Machine-learning estimates, not calculations

crystal  space group  case  theory  result
WS2  P63/mmc  interstitially diffusing Ta [-1], bulk 2H  surrogate r2SCAN  rate-limiting migration barrier 1.46 eV
monoclinic HfO2  -  Al(i) [+1]  surrogate r2SCAN  long-range migration barrier 2.54 eV
Si2N2O  -  diffusing Mo interstitials [+3], orthorhombic  ML-predicted r2SCAN  kinetic barrier to long-range diffusion 0.92 eV
bulk hexagonal BN  -  Co_i carrying total charge -1  ML-r2SCAN  migration barrier 0.32 eV
GaP  F-43m  diffusing Ag interstitials in the +2 charge state, zinc-blende  ML-estimated r2SCAN  migration barrier 0.55 eV
zinc-blende CdTe  -  Bi on interstitial sites, q = +1  estimated HSE06  rate-limiting migration barrier 0.8 eV
3C-SiC  -  Ca_Si–V_Si complex in the +2 charge state  estimated HSE06  long-range migration barrier 5.9 eV
α-Al2O3  -  As interstitial carrying total charge +1  ML-predicted r2SCAN  migration enthalpy 2.28 eV
rock-salt TiC  -  Pd_Ti–V_Ti complex  ML-r2SCAN  diffusion barrier 4.92 eV
SiGe  F-43m  +2 state of Ni in interstitial configuration, ordered zinc-blende  ML-predicted r2SCAN  migration barrier 0.56 eV
GaSb  F-43m  Sr in interstitial configuration in charge state +2, zinc-blende  ML-estimated HSE06  hopping barrier for long-range diffusion 1.37 eV
zinc-blende ZnS  F-43m, cubic  vanadium diffusing interstitially, neutral charge state  ML-predicted r2SCAN  migration barrier 1.03 eV
hafnon, HfSiO4  -  Sb interstitial with charge +1  ML-estimated r2SCAN  migration energy 0.63 eV
Ni  Fm-3m  Bi hopping via vacancies, fcc, on Ni's site, paired with a vacancy of Ni  estimated r2SCAN  kinetic barrier to long-range diffusion 1.45 eV
bixbyite In2O3  -  K_In–V_In pair in the -5 charge state  ML-r2SCAN  rate-limiting migration barrier 2.17 eV
monoclinic ZrO2  -  N atom at an interstitial site in charge state +1  ML-predicted r2SCAN  activation energy for migration 2.24 eV
NiSi2  -  Mn_Si–V_Si complex, fluorite-type  estimated r2SCAN  rate-limiting migration barrier 1.78 eV
ZnTe  -  As_i [+3], zinc-blende  surrogate r2SCAN  migration barrier 1.05 eV
SnO  P4/nmm  -2 state of the C_O–V_O complex, tetragonal  surrogate HSE06  activation energy for migration 2.12 eV
WSe2  P63/mmc  B on interstitial sites carrying total charge -1, bulk 2H  ML-estimated r2SCAN  migration barrier 1.25 eV
rock-salt ZrN  -  vacancy-mediated vanadium diffusion on the Zr sublattice  estimated r²SCAN  migration barrier 3.77 eV
AlAs  -  vacancy-assisted O on As sites (with V_As) in charge state -2, zinc-blende  surrogate r2SCAN  diffusion barrier 2.66 eV
Ga2O3  C2/m  Fe interstitial carrying total charge 0, β-phase  ML-predicted r2SCAN  long-range migration barrier 0.24 eV
Y2O3  Ia-3  Cd migration by the vacancy mechanism, bixbyite, on Y's site, paired with a vacancy of Y, charge -4  ML-predicted HSE06  migration energy 2.27 eV